Surrogate-model predictions

Crystal & Space group & Case & Theory & Result \\
\hline
HfZrO4 & Pc & S on the O sublattice next to one C atom in an interstitial position, an ordered alloy & surrogate HSE06 & energy released by the reaction S_O(0) + C_i(+4) → S_O–C_i(+4) 0.74 eV \\
monoclinic HfO2 & - & 1NN complex of a vacancy on the O sublattice with substitutional P on the Hf site & ML-HSE06 & complex binding energy, P_Hf(-1) + v_O(+1) → P_Hf–v_O(0) 1.46 eV \\
wurtzite AlN & - & Be on Al's site next to C on Al's site & ML-predicted HSE06 & binding energy associated with Be_Al(0) + C_Al(+1) → Be_Al–C_Al(+1) 0.85 eV \\
In0.5Ga0.5As, with In and Ga in alternate (001) planes (the real alloy is mostly random) & - & Al occupying one Ga site and an extra Be atom between lattice sites side by side & surrogate HSE06 & Fermi-level-dependent binding energy at the conduction band's bottom -0.02 eV \\
diamond cubic Si & Fd-3m & one S atom in place of a host Si atom as a nearest neighbour of B occupying one Si site & surrogate HSE06 & binding energy of the 0 complex 0.5 eV \\
zinc-blende GaAs & - & substitutional Be on the Ga sublattice next to Cl in place of one As atom & ML-predicted HSE06 & binding energy for E_F pinned at mid-gap 0.89 eV \\
wurtzite ZnO & - & Ca_Zn-S_O complex & surrogate HSE06 & binding energy (positive if they attract) (Ca_Zn(0) + S_O(+2) + h⁺ → Ca_Zn–S_O(+3)) 0.14 eV \\
alpha-quartz GeO2 & P3121 & C on O's site next to Si on Ge's site & ML-predicted HSE06 & binding energy when E_F lies at mid-gap -0.4 eV \\
monoclinic ZrO2 & P21/c & substitutional Se on the O site next to Ca at a site normally held by Zr & surrogate HSE06 & binding energy (positive if they attract) (Ca_Zr(-2) + Se_O(+2) → Ca_Zr–Se_O(0)) 1.49 eV \\
InGaZnO4 & P2/m & Re on In's site next to Y on In's site, an ordered alloy & ML-HSE06 & binding energy (positive if they attract) (Re_In(+1) + Y_In(0) → Re_In–Y_In(+1)) 0.15 eV \\
antiferrodistortive SrTiO3 & - & single Zn atom replacing Sr adjacent to Ca substituting for Sr & ML-predicted HSE06 & energy released by the reaction Ca_Sr(0) + Zn_Sr(0) → Ca_Sr–Zn_Sr(0) -0.07 eV \\
α-quartz SiO2 & - & complex of one As atom in place of a host O atom and substitutional C on the Si site at nearest-neighbour separation & ML-predicted HSE06 & binding energy (positive if they attract) (Fermi level at mid-gap) 2.24 eV \\
3C-SiC & - & Cl on C's site next to O on C's site & ML-HSE06 & binding energy (attraction positive) for Cl_C(+1) + O_C(0) → Cl_C–O_C(+1) 1.1 eV \\
rutile SnO2 & P42/mnm & first-neighbour pair formed by C on the O sublattice and Cu substituting for Sn & ML-HSE06 & energy lowering upon pairing, C_O(+2) + Cu_Sn(-1) → C_O–Cu_Sn(+1) 5.02 eV \\
bixbyite Sc2O3 & - & Ta on Sc's site next to a vacancy of O & ML-HSE06 & fixed-charge binding energy for Ta_Sc(+2) + v_O(+1) → Ta_Sc–v_O(+3) -0.52 eV \\
ZrSiO4 & I41/amd & complex of a P atom occupying a Si site and a Be atom at an interstitial site & surrogate HSE06 & fixed-charge binding energy (q = +3) -0.69 eV \\
bixbyite Y2O3 & - & Cd at an Y site next to a V_O vacancy & ML-predicted HSE06 & stabilization energy of the pair in Cd_Y(-1) + v_O(-1) → Cd_Y–v_O(-2) 1.13 eV \\
β-Ga2O3 & - & Al_Ga-N_O complex & ML-predicted HSE06 & binding energy (positive if they attract) (Al_Ga(0) + N_O(+4) → Al_Ga–N_O(+4)) -0.55 eV \\
HfSiO4 & I41/amd & F at a site normally held by O immediately neighbouring one Ni atom in an interstitial position & ML-HSE06 & energy gain upon F_O(-1) + Ni_i(-2) → F_O–Ni_i(-3) 0.28 eV \\
orthorhombic Si2N2O & - & one Nb atom in place of a host Si atom and substitutional Nb on the Si site on neighbouring sites & ML-HSE06 & fixed-charge binding energy for Nb_Si(-1) + Nb_Si(0) → Nb_Si–Nb_Si(-1) 0.81 eV \\
zinc-blende GaP & - & Li occupying one Ga site paired with the In-on-Ga substitution at nearest-neighbour distance & estimated HSE06 & binding energy at E_F = the conduction band's bottom 0.02 eV \\
bixbyite In2O3 & Ia-3 & C_In-Ti_In pair & estimated HSE06 & binding energy for E_F pinned at the conduction band's bottom 0.24 eV \\
zinc-blende SiGe & F-43m & Ge_i-Na_i pair, an ordered alloy & ML-estimated HSE06 & binding energy (positive if they attract) (between neutral defects) 0.41 eV \\
diamond-cubic Ge & - & O interstitial as a nearest neighbour of Cl at an interstitial site & ML-HSE06 & binding energy (positive if they attract) (between neutral defects) 0.51 eV \\
cuprite (Cu2O) & - & complex of interstitial H and Sr substituting for Cu at nearest-neighbour separation & estimated HSE06 & pair binding energy at total charge +2 -0.05 eV \\
zinc-blende GaSb & - & complex of Be at a site normally held by Ga and N at a site normally held by Sb at nearest-neighbour separation & ML-HSE06 & E_B (neutral) 0.01 eV \\
zinc-blende ZnS & F-43m & Be_Zn-Sr_Zn complex & ML-HSE06 & binding energy (positive if they attract) (between neutral defects) 0.3 eV \\
fluorite CaF2 & - & Be on Ca's site next to interstitial Mn & ML-predicted HSE06 & binding energy (positive if they attract) (Be_Ca(+1) + Mn_i(+3) → Be_Ca–Mn_i(+4)) 1.24 eV \\
wurtzite GaN & - & Mn_i interstitial beside a S_N substitution & ML-estimated HSE06 & binding energy (positive if they attract) (Fermi level at the valence band's top) -1.88 eV \\
cubic diamond (C) & - & interstitial F next to interstitial H & estimated HSE06 & fixed-charge binding energy for F_i(-1) + H_i(-1) → F_i–H_i(-2) -0.6 eV \\
2H-MoS2 & - & Nb_Mo substitutional defect in the first coordination shell of the V_S defect & ML-predicted HSE06 & pair binding energy (Nb_Mo(-1) + v_S(0) → Nb_Mo–v_S(-1)) 0.06 eV \\
zinc-blende CdTe & F-43m & Cd vacancy directly beside Sc occupying one Cd site & ML-predicted HSE06 & binding energy associated with Sc_Cd(+1) + v_Cd(-2) → Sc_Cd–v_Cd(-1) 0.63 eV \\